Estimates for ideal, clean interfaces

Task: estimate the ML-r2SCAN+rVV10 result for Al(001) on BaO-ended BaTiO3(001) (cubic perovskite structure) (remark: this method failed a lab check: a work of adhesion's change between two substrates).
Answer: reversible work per unit area to separate the interface into two free surfaces 0.6 J/m²

Q: What does ML-r2SCAN+rVV10 give for Fm-3m NdTe(100) on P63mc ZnO(10-10) (remark: this method failed a lab check: work of separation)?
A: The work per unit area to separate the interface into two free surfaces is 1.3 J/m².

Q: What does ML-r2SCAN+rVV10 give for hexagonal dysprosium(10-10) on top of orthorhombic platinum monogermanide (001)?
A: The work per unit area to separate the interface into two free surfaces is 3.67 J/m².

Task: estimate the ML-r2SCAN+rVV10 result for Cmcm YGe(001) on P42/ncm AuI(001) (remark: this method failed a lab check: work of separation).
Answer: work per unit area to separate the interface into two free surfaces 0.71 J/m²

Q: What does ML-r2SCAN+rVV10 give for the molybdenum(110)/WC-ended ζ-Fe2N-structured ditungsten carbide (110) interface (remark: this method has passed no lab check, and failed one on pairs that react)?
A: The reversible work per unit area to separate the interface into two free surfaces is 5.2 J/m².

Task: estimate the ML-r2SCAN+rVV10 result for trigonal zirconium ditelluride (0001) on top of rhombohedral RbErO2(10-14) (remark: this method failed a lab check: work of separation).
Answer: work per unit area to separate the interface into two free surfaces 0.4 J/m²

Task: estimate the ML-r2SCAN+rVV10 result for orthorhombic YGe(010) on top of tetragonal barium titanate (210) (remark: this method failed a lab check: work of separation).
Answer: work per unit area to separate the interface into two free surfaces 1.84 J/m²

Q: What does ML-r2SCAN+rVV10 give for cubic rubidium chloride (100) on top of trigonal erbium oxyselenide (0001)?
A: The work per unit area to separate the interface into two free surfaces is 0.27 J/m².